Machine-learning estimates, not calculations

ML-estimated HSE06 run on rutile SnO2 (space group P42/mnm, No. 136), pair made of a Zr substitutional on Sn and the vanadium interstitial finished: binding energy (positive means attraction) for (Zr(Sn)–vanadium(i))⁰ formed from Zr(Sn)⁰ + vanadium(i)⁰ = 0.29 eV
surrogate HSE06 run on ordered Hf0.5Zr0.5O2 (space group Pc, No. 7), pair made of a Cd substitutional on Hf and a Zr monovacancy (CdHf–VZr), ordered alloy finished: binding energy (positive means attraction) for (Cd(Hf)–V(Zr))²⁻ formed from Cd(Hf)²⁻ + V(Zr)⁰ = 0.67 eV